Values estimated by a neural network for known or invented materials.

When the In (101)/1L BiOBr junction is calculated with ML-r²SCAN+rVV10, the unrelaxed work of separation is 0.3 J/m².

We ran ML-HSE on a W-on-Mo antisite (W_{Mo}) in ordered W0.25Mo0.75N2 [P-6m2] (remark: further charges may be stable) and found that its transition level above valence band (+1/0) is 0.0 eV.

We ran ML-r²SCAN on a (116)-oriented surface of B2CTe [I-42d] (from the bulk band edges) and found that its ionization energy is 4.7 eV.

When VNi2Ga/AlGaAs2 (110) is calculated with ML-r²SCAN with HSE06 band edges (remark: this method failed a lab check), the electron barrier is 0.7 eV.